README: all listed values are machine-learned estimates of what the stated method would give and should not be cited as calculations or measurements. Some random noise has been added.

Here the segregation energy (dopant energy at the best interface site minus that inside the semiconductor) for the Fe_i defect at the plane of contact between V5Si3 and SiGe(110) (remark: an idealized interface) is given by estimated r2SCAN as about -2.99 eV.
This section concerns an interface between TaV2 (relaxed from COD 1527465) and Si(110) containing the Nb_i defect (remark: an idealized interface), whose best-site segregation energy in estimated r2SCAN is -2.7 eV.
Result for a pair made of zirconium incorporated on the silicon sublattice and manganese at an interstitial site in zinc-blende SiGe (F-43m, an ordered alloy), estimated HSE06 level, E_b (positive = bound) for neutral defects: 0.7 eV.
Question: For a vacancy whose nearest neighbours include one Ga in diamond cubic Si (Fd-3m, no. 227) after capturing Ru at an interstitial site, what is the trapping energy (energy released when the neutral cluster binds one more neutral interstitial) in estimated HSE06? Answer: 3.8 eV.
Checked the estimated r²SCAN+rVV10 work of adhesion (energy per area to part the interface into relaxed surfaces, leaving the impurity where the energy is lower) for a layer of Ni(001) on a substrate of β-gallia-structured Ga2O3(010) with 5.1e14 H atoms per square centimetre sandwiched between them (remark: this method failed a lab check: a work of adhesion's change between two substrates) and got about 2.24 J m⁻².
Note on a layer of Au(111) on a substrate of C49-structured TiSi2(111) with 6.8e14 N atoms per square centimetre sandwiched between them (remark: this method has passed no lab check, and failed one on pairs that react): separation energy per unit area (after relaxation, impurity kept on the side that minimizes the energy) with estimated r²SCAN+rVV10 is about 1.2 J m⁻².
Within estimated HSE06, the Eb (energy cost of separating the pair) for neutral pair from neutral constituents for a bromine-on-arsenic substitution next to a ruthenium-on-aluminum substitution in zinc-blende AlAs (F4̄3m, cubic) comes to 0.50 eV.
According to estimated HSE06, the E$_{bind}$ for neutral pair from neutral constituents (energy cost of separating the pair) for a pair made of N substituting for O and Ni substituting for Ti in anatase TiO$_2$ (I4$_1$/amd) equals 0.6 eV.
Turning to Br on O's site next to interstitial Ti in alpha-quartz GeO2 (P3121), the estimated HSE06 binding energy (positive if they attract) (between neutral defects) amounts to -1.7 eV.
In this work, the film-substrate work of separation (including relaxation, with the impurity remaining on the surface where it is more stable) for an interface holding 5.6 atoms/nm² of Cr between Cr(110) and PbWO4(101) (remark: not checked against measurements) at the estimated r2SCAN level is about 1.5 J m⁻².
